triclinic La₆Pr₃InGe₉Pd₂ (P1) was studied in ML-DFT-r2SCAN, where its B0 equals 71 GPa.